# Properties predicted by machine learning for materials that may not exist (not calculations)

When amorphous SiPGeOx (Si:P:Ge = 75:17:8) is calculated with ML-r2SCAN+rVV10 (remark: a learned potential made the glass), the mass per unit volume is 2.40 g cm⁻³. When amorphous LaHfPbOx (La:Hf:Pb = 53:34:13) is calculated with ML-r2SCAN+rVV10 (remark: a learned potential made the glass), the mass per unit volume is 7.56 g cm⁻³. We ran ML-r2SCAN+rVV10 on amorphous Ag–Te–Se (46 at.% Ag, 37 at.% Te and 17 at.% Se) (remark: a learned potential made the glass) and found that its mass per unit volume is 7.27 g cm⁻³. We ran ML-r2SCAN+rVV10 on amorphous Ag–As–Se (3 at.% Ag, 46 at.% As and 51 at.% Se) (remark: a learned potential made the glass) and found that its mass per unit volume is 4.65 g cm⁻³.